an ML model of a dielectric-dependent hybrid + spin-orbit coupling gives the Ca$_x$Pb$_{1-x}$HfO$_3$ (x = 0.5)/CaHf$_x$Ti$_{1-x}$O$_3$ (x = 0.25) interface, (001) orientation, at the in-plane lattice constant of K$_{0.5}$Ag$_{0.5}$NbO$_3$ (remark: this method failed a lab check) a conduction-band edge of the second layer above that of the first layer of -1.52 eV.
ML-r2SCAN+D3 predicts that a-Si$_9$Te$_{91}$ (remark: a learned potential made the glass) has an estimated electronic gap not counting tail states of 0.92 eV.
ML-r2SCAN with HSE06 band edges gives zinc telluride (001) covered by AuCu$_3$ (remark: this method failed a lab check) an n-type SBH of 1.21 eV.
ML-HSE06 predicts that CuO$_2$Pt (I-4m2) has a high-frequency dielectric constant ε$_∞$ of 6.89.